These calculated values have been blurred a little, so none is exact

approximate HSE06 gives O at a site normally held by S immediately neighbouring Nb at a site normally held by Mo in bulk 2H-MoS2 an energy lowering upon pairing, Nb_Mo(-1) + O_S(0) → Nb_Mo–O_S(-1) of 0.21 eV. approximate HSE06 gives As occupying one B site paired with As occupying one B site at nearest-neighbour distance in cubic BAs a reaction energy gain for As_B(+1) + As_B(+1) → As_B–As_B(+2) of -0.06 eV. approximate HSE06 predicts that O at a site normally held by N in the first coordination shell of Zn on the Ga sublattice in wurtzite GaN (space group P63mc) has a binding energy for all-neutral constituents of 4.3 eV. approximate HSE06 gives the N_O-V_O complex in beta-Ga2O3 (space group C2/m) a pair binding energy (N_O(+1) + v_O(+2) → N_O–v_O(+3)) of -0.69 eV. approximate HSE06 predicts that a single Ga atom replacing Si and the Sc_Si substitutional defect on neighbouring sites in 4H-SiC has a Fermi-level-dependent binding energy at the conduction band's bottom of -0.37 eV. approximate HSE06 gives a Ga_Mg substitution next to a H atom at an interstitial site in MgO (space group Fm-3m) a binding energy (positive if they attract) (Ga_Mg(-1) + H_i(-1) → Ga_Mg–H_i(-2)) of -0.09 eV. approximate HSE06 gives As substituting for C beside an As_C substitution in C (space group Fd-3m) (remark: As_C–As_C(-1) has rearranged away from the named sites; the host may rearrange around As_C–As_C(-1); As_C–As_C(-1) may not be converged) a defect-pair binding energy for As_C(0) + As_C(0) + e⁻ → As_C–As_C(-1) of 2.2 eV. approximate HSE06 gives aluminum replacing a boron atom paired with carbon on the boron site in bulk hexagonal BN a reaction energy gain for Al_B(0) + C_B(0) → Al_B–C_B(0) of 0.29 eV. approximate HSE06 gives the nearest-neighbour pair of N substituting for O and F occupying one O site in zircon, ZrSiO4 a binding energy (positive if they attract) (F_O(+1) + N_O(-1) → F_O–N_O(0)) of 0.7 eV. approximate HSE06 predicts that the Sr_Hf-Sr_Hf pair in polar orthorhombic HfO2 has an association energy for Sr_Hf(0) + Sr_Hf(0) → Sr_Hf–Sr_Hf(0) of 0.49 eV. approximate HSE06 gives a vacancy on the Ga sublattice next to the Te-on-P substitution in zinc-blende GaP (remark: v_Ga can rearrange into a lower defect) a binding energy associated with Te_P(+1) + v_Ga(0) → Te_P–v_Ga(+1) of 0.95 eV. approximate HSE06 predicts that the nearest-neighbour pair of the F interstitial and substitutional C on the O site in monoclinic ZrO2 (remark: C_O–F_i(-1) can rearrange into a lower defect; the host may rearrange around C_O–F_i(-1); C_O–F_i can rearrange into a lower defect; F_i can rearrange into a lower defect) has a complex binding energy for total charge -1 of 1.49 eV. approximate HSE06 predicts that the Be_In-N_P complex in zinc-blende InP has a E_B (neutral) of -0.18 eV. approximate HSE06 gives C occupying one O site immediately neighbouring the Mg-on-Al substitution in α-Al2O3 a stabilization energy of the pair in C_O(+2) + Mg_Al(-1) → C_O–Mg_Al(+1) of 1.01 eV. approximate HSE06 predicts that P substituting for Ge with interstitial F as its nearest neighbour in zinc-blende SiGe (an ordered alloy) (remark: F_i(+1) can rearrange into a lower defect; F_i can rearrange into a lower defect) has a binding energy with the Fermi level at the valence band's top of -0.25 eV. approximate HSE06 gives one Sb atom in place of a host Ge atom adjacent to P substituting for Ge in germanium a binding energy (Fermi level at mid-gap) of -0.75 eV. approximate HSE06 predicts that the nearest-neighbour pair of Be on the Ga sublattice and Te on the Sb sublattice in GaSb-I has a binding energy, neutral complex from neutral partners of 1.28 eV. approximate HSE06 predicts that the Ta_Hf-Y_Zr complex in HfZrO4 (space group Pc) (an ordered alloy) has an association energy for Ta_Hf(+1) + Y_Zr(-1) → Ta_Hf–Y_Zr(0) of 0.37 eV. approximate HSE06 predicts that Li on Al's site next to Si on Al's site in wurtzite AlN has an energy lowering upon pairing, Li_Al(-2) + Si_Al(+1) → Li_Al–Si_Al(-1) of 1.7 eV. approximate HSE06 predicts that a nearest-neighbor pair of N substituting for O and C in place of one O atom in low quartz (SiO2) (remark: C_O–N_O(-1) has rearranged away from the named sites; C_O–N_O(-1) may not be converged) has a pair binding energy (C_O(0) + N_O(-1) → C_O–N_O(-1)) of 1.41 eV. approximate HSE06 gives the B_Si-P_Si pair in sinoite (Si2N2O) (remark: some electrons of B_Si–P_Si(-4) may be the host's own; B_Si–P_Si(-4) may not be converged; the host may rearrange around B_Si–P_Si(-4); some electrons of P_Si(-3) may be the host's own) a binding energy (Fermi level at the conduction band's bottom) of -1.46 eV. approximate HSE06 predicts that a complex of substitutional C on the Si sublattice and a Ge atom occupying a Si site in diamond cubic Si (space group Fd-3m) has a fixed-charge binding energy (q = 0) of -0.07 eV. approximate HSE06 gives the Cu_Ga-In_Ga pair in zinc-blende GaAs a binding energy (Fermi level at the conduction band's bottom) of -0.37 eV. approximate HSE06 predicts that one N atom in place of a host O atom paired with substitutional W on the In site at nearest-neighbour distance in bixbyite In2O3 has a binding energy associated with N_O(-1) + W_In(+3) → N_O–W_In(+2) of 1.9 eV. approximate HSE06 gives C on S's site next to N on S's site in bulk 2H-WS2 (remark: C_S–N_S(-2) has its parts in two layers) an energy released by the reaction C_S(-1) + N_S(-1) → C_S–N_S(-2) of -0.04 eV. approximate HSE06 predicts that a complex of a Si atom occupying a Zn site and interstitial H in wurtzite ZnO has a binding energy with pair and constituents neutral of -0.61 eV. approximate HSE06 predicts that the C-on-Si substitution next to one Al atom in place of a host Si atom in β-Si3N4 has a neutral complex dissociation energy of 1.51 eV. approximate HSE06 predicts that N in place of one O atom next to the Sn vacancy in α-SnO (space group P4/nmm) has a neutral binding energy of -0.52 eV. approximate HSE06 predicts that a complex of Al on the Sc site and Al in place of one Sc atom in cubic Sc2O3 (space group Ia-3) has a pair binding energy (Al_Sc(0) + Al_Sc(+1) → Al_Sc–Al_Sc(+1)) of 0.34 eV. approximate HSE06 predicts that S on As's site next to Si on In's site in CuAu-I ordered InGaAs2 (an ordered alloy) has a charge-neutral pair binding energy of -0.61 eV.